Throughout this document, values are a machine-learned model's estimates of what the named functional would produce, not calculations or measurements. Some random noise has been added.

Method: estimated DFT (r2SCAN); property: interfacial segregation energy; structure: Ga on the Si sublattice at the Si(001) face beneath a layer of Pt2Ge (Fe2P type) (remark: an idealized interface); value: about -1.38 eV.
For a system consisting of Ge at a site normally held by Si at the interface of Pt3Ga on Si(001) (remark: an idealized interface), the estimated DFT (r2SCAN) dopant segregation energy is -0.5 eV.
For the segregation energy (dopant energy at the best interface site minus that inside the semiconductor) of one S atom in place of a host Ge atom at the buried interface of MoSi2-covered Ge(001) (remark: an idealized interface), estimated DFT (r2SCAN) yields about -2.8 eV.
As for the H_i defect where Pd3B meets Si(001) (remark: an idealized interface), the solute segregation energy (energy with the dopant at its preferred interface site less that with it in the semiconductor) with estimated DFT (r2SCAN) comes out at about -1.11 eV.
We consider Ti at an interstitial site at the interface that Si(111) forms with Y5Ge3 (remark: an idealized interface), for which the estimated DFT (r2SCAN) segregation energy (minimum dopant energy over interface sites minus its energy within the semiconductor) is about -1.22 eV.
Modelling the vanadium interstitial at the boundary between Ge(111) and a film of Sn (white tin) (remark: an idealized interface) with estimated DFT (r2SCAN), one finds that the segregation energy (final minus initial energy as the dopant leaves the semiconductor interior for the best interface site) is -2.9 eV.
The segregation energy (dopant energy at the best interface site minus that inside the semiconductor) that estimated DFT (r2SCAN) assigns to Ga substituting for Si located at the Si(111)/TiOs boundary (remark: an idealized interface) is about -1.29 eV.
The estimated DFT (r2SCAN) number for the energy of segregation (dopant at the optimal interface site minus dopant in the semiconductor) of a single Na interstitial where CoSi (FeSi type) meets Ge(001) (remark: an idealized interface) is -1.7 eV.
Applied to the WSi2/Ge(110) heterointerface hosting Ru at an interstitial site (remark: an idealized interface), estimated DFT (r2SCAN) gives the segregation energy per dopant atom as -3.0 eV.
For reference, the estimated DFT (r2SCAN) bulk-to-interface transfer energy (dopant energy at the best interface site minus that in the semiconductor) for interstitial Mn placed at the CuS2-on-Si(110) interface (remark: an idealized interface) is about -1.67 eV.
For the segregation energy per dopant atom for Al substituting for Si at the junction of Mg and SiGe(001) (remark: an idealized interface), the estimated DFT (r2SCAN) value is about -1.7 eV.
For one Bi atom in place of a host Si atom at the junction of a-Zr0.9Al0.1O1.95 and Si(001) (remark: an idealized interface; a learned potential made the glass), we find the estimated DFT (r2SCAN) bulk-to-interface segregation energy to be about -0.58 eV.
